ML estimates for materials that may not exist (not calculations).

ML-DFT (r2SCAN) gives Nb3Au2/AlGaN2 (10-10) an interface energy of 1.11 J/m².
ML-r2SCAN+rVV10 predicts that selenospinel Rh2CuSe4 has a predicted band gap of 0.00 eV.
ML-DFT (r2SCAN) predicts that NiZn/SiGe (110) has an interface energy of 0.52 J/m².
ML-r2SCAN+rVV10 gives LuO2H2Cl [#62] an energy of formation of -2.33 eV/atom.